crystal, symmetry, system, functional, remark, result
ZnCO3, R-3c, Eu on Zn's site, ML-HSE06, further charges may be stable, (+/0) charge transition level below the CBM 2.77 eV
AgAl5Te8, P-42m, T = 300 K, ML-r2SCAN+rVV10, -, heat-capacity-weighted phonon–phonon linewidth in per cent of frequency 1.16
Sc3NbN4, Cmmm, -, ML-r2SCAN, -, root-mean-square Fermi velocity 6.83 ×10⁵ m/s
Lu2Cu2In, P4/mbm, -, ML-r2SCAN, -, absorptive part of the interband relative permittivity at 2 eV 13.6
glassy (SnO2)0.62(WO3)0.21(MgO)0.17, -, -, ML-r2SCAN with HSE06's shift, a learned potential made the glass; this method failed a lab check, n at 633 nm 2.004
BaYNaSeS2, Cmcm, -, ML-r2SCAN and r2SCAN+rVV10, -, max. polar LO freq. 326 cm⁻¹
MgCdSi2As4, I-4, -, ML-r2SCAN, -, electron effective mass along [001] 0.31 mₑ
KLa3NiGeH2S10, P2_1/m, -, ML-r2SCAN, -, maximum spin moment within an atomic sphere 1.21 μB
Mn3Pr4(N2H4)2(OH)2S8, P-1, -, ML-r2SCAN+rVV10, 4f levels left out, estimated smallest direct gap 1.57 eV
Cu2Ta4O11, Cc, at 300 K, ML-r2SCAN+U, -, median vg (heat carriers) 2.01 km s⁻¹
C16H13N3O5, P2_1, -, ML-r2SCAN, -, Frohlich constant for electrons 5.3
Tl2Ce2PaS6, Cm, -, ML-r2SCAN + SOC, -, spin splitting of the valence band 7.06 meV
BaAuSb, P6_3/mmc, -, ML-r2SCAN+rVV10, -, vibrational contribution to the free energy at 100 K 5.0 meV/atom
Ni3P(110) on top of B(01-12), -, -, ML-r2SCAN+rVV10, -, interface dipole 0.02 eV
Mg10O11, P-1, -, ML-r2SCAN+U, -, average volume per atom 9.58 Å³ per atom
TaB(010)/ZnGa2O4(110) interface, -, -, ML-r2SCAN+rVV10 with HSE06 band edges, this method failed a lab check, hole barrier height 3.73 eV
Cu2Mn2Ga, P4/mbm, -, ML-r2SCAN, -, reflectivity for light of wavelength 650 nm 60.3 %
AlGeTaO6, P4_2nm, -, ML-r2SCAN, -, estimated smallest direct gap 2.84 eV
Sr2RhSn7, P-4m2, -, ML-r2SCAN, -, absorptive part of the interband relative permittivity at 1.5 eV 25.5
Pmc21 AlInN2(010) [wurtzite (10-10)] on R-3c Ga2O3(0001), -, -, ML-r2SCAN+rVV10, -, interface dipole -0.27 eV
BaSnSeS, P63mc, -, ML-r2SCAN+rVV10 shifted to the HSE06 gap, -, n(589 nm) 3.47
Rb3Mn2H9, P6_3/mmc, -, ML-r2SCAN, -, VB1–VB2 splitting in the spin channel of the VBM 0.004 eV
Pt3PdSi2, Pmc21, -, ML-r2SCAN, -, width of the hyperbolic frequency range 0.000 eV
Sr3PuTe4, P4/mmm, -, ML-r2SCAN+rVV10, -, net magnetic moment μ 0.300 μB/atom